film of Nb₂AlC on AlN(0001̄) by ML-r²SCAN => interface energy 1.15 J/m²
TiW₄PB₂(2 1 1) surface [I4/mcm] by ML-r²SCAN => work function 4.42 eV
amorphous 47.3SiO$_{2}$–45.2ZrO$_{2}$–7.5Lu$_{2}$O$_{3}$ (mol%) by ML-r²SCAN+rVV10 (remark: a learned potential made the glass) => Young's modulus 94 GPa
La₆MgZn₂(0 3 1) surface [Immm] by ML-PBEsol => surface energy 0.87 J/m²
Ag₂CdSnSe₂S₂ [C2], Hᵢ center by an ML model of the study of a defect (r²SCAN+rVV10, against HSE06's band edges, with one trapped carrier's self-interaction removed) (remark: further charges may be stable) => defect's formation energy in mid-gap, under the growth that favours it 1.06 eV
WO₃(001) (monoclinic tungsten trioxide structure) with a Co(0001) overlayer by ML-r²SCAN+rVV10 with HSE06 band edges => electron barrier 0.19 eV
AcNbON2 [P4mm], (101) surface, from the bulk band edges by ML-r²SCAN => ionization potential 4.08 eV
a-SiO₂/a-HfO₂ heterostructure with a ternary oxide interlayer of 75 cation% Eu and 25 cation% In by ML-r²SCAN (remark: a learned potential made the glass; this method failed a lab check; the HfO2 is largely crystalline) => threshold shift -0.361 V